Approximate values: calculated results with some random noise added.

Approximate r²SCAN solute–vacancy binding energy Eb (Eb > 0 for attraction) for Sn migration by the vacancy mechanism in Ag (Fm-3m, fcc, on Ag's site, paired with a vacancy of Ag): about 0.22 eV.
The predicted solute–vacancy binding energy Eb (Eb > 0 for attraction) for vacancy-mediated Pt diffusion on the W sublattice in W (Im-3m, #229, bcc), using approximate r²SCAN, is 0.9 eV.
In this work, the solute–vacancy binding energy Eb (Eb > 0 for attraction) for Sn migration by the vacancy mechanism in W (Im-3m, bcc, on W's site, paired with a vacancy of W) at the approximate r²SCAN level is 0.92 eV.
As for vacancy-mediated vanadium diffusion on the Ti sublattice in Ti (P6₃/mmc, #194, hcp) (remark: The search reached its limit of time before it had tried every likely hop, so a lower path is likelier than usual), the solute–vacancy binding energy Eb (Eb > 0 for attraction) with approximate r²SCAN comes out at 0.10 eV.
For vacancy-mediated Zr diffusion on the Cu sublattice in Cu (Fm-3m, #225, fcc), approximate r²SCAN gives the solute–vacancy binding energy Eb (Eb > 0 for attraction) as 0.3 eV.
In this work, the solute–vacancy binding energy Eb (Eb > 0 for attraction) for vacancy-mediated Mo diffusion on the Pt sublattice in Pt (Fm-3m, #225, fcc) at the approximate r²SCAN level is about 0.03 eV.
Modelling vacancy-mediated Au diffusion on the Mo sublattice in Mo (Im-3m, #229, bcc) with approximate r²SCAN, one finds that the solute–vacancy binding energy Eb (Eb > 0 for attraction) is 0.66 eV.
In approximate r²SCAN, the solute–vacancy binding energy Eb (Eb > 0 for attraction) associated with vacancy-mediated W diffusion on the Cu sublattice in Cu (Fm-3m, #225, fcc) is 0.01 eV.
Question: For Nb migration by the vacancy mechanism in Al (Fm-3m, fcc, on Al's site, paired with a vacancy of Al), what is the solute–vacancy binding energy Eb (Eb > 0 for attraction) in approximate r²SCAN? Answer: about 0.23 eV.
For Ta migration by the vacancy mechanism in Al (Fm-3m, fcc, on Al's site, paired with a vacancy of Al), the solute–vacancy binding energy Eb (Eb > 0 for attraction) expected from approximate r²SCAN is 0.18 eV.
